Surrogate-model predictions

Formula & Method & Remark & W$_{sep}$ [J m⁻²] \\
\hline
Pd$_{3}$Sn(100) on top of CdSnAs$_{2}$(100) & ML-predicted r²SCAN+rVV10 & this method failed a lab check: work of separation & 2.36 \\
Zr$_{5}$Si$_{3}$(10-10) on top of LuNiSb(110) & ML-predicted r²SCAN+rVV10 & this method failed a lab check: work of separation & 2.79 \\
TiSi$_{2}$(111) (C54 type) with a Nb(110) overlayer & ML-predicted r²SCAN+rVV10 & this method has passed no lab check, and failed one on pairs that react & 3.73 \\
Pm-3m ZrRh3(100) on Pbam PbZrO3(100) & ML-predicted r²SCAN+rVV10 & this method failed a lab check: work of separation & 1.43 \\
Co$_{2}$MnSi(111) on top of TaSi$_{2}$(0001) & ML-predicted r²SCAN+rVV10 & - & 4.46 \\
W5Si3-type W$_{5}$Si$_{3}$(101) with a Nb(110) overlayer & ML-predicted r²SCAN+rVV10 & this method has passed no lab check, and failed one on pairs that react & 4.44 \\
MoP(0001) on top of HfC(100) & ML-predicted r²SCAN+rVV10 & - & 3.86 \\
ZrB$_{12}$(110) on top of Au(100) & ML-predicted r²SCAN+rVV10 & - & 2.85 \\